Machine-learning estimates, not calculations

monoclinic HfO2, Fe on Hf's site next to S on O's site
functional: estimated HSE06
E_B (neutral): 1.97 eV

β-Ga2O3 (C2/m), first-neighbour pair formed by interstitial Ni and substitutional Re on the Ga site
functional: ML-estimated HSE06
binding energy (positive if they attract) (Re_Ga(+1) + Ni_i(+1) → Re_Ga–Ni_i(+2)): -0.18 eV

3C-SiC, Cu on Si's site next to Ru on C's site
functional: ML-HSE06
charge-conserving binding energy for Cu_Si(-1) + Ru_C(+4) → Cu_Si–Ru_C(+3): 3.56 eV

h-BN (P63/mmc), B on N's site next to interstitial Fe
functional: ML-estimated HSE06
remark: shallow levels aren't counted
-1/-2 charge-state transition energy above the VBM: 5.53 eV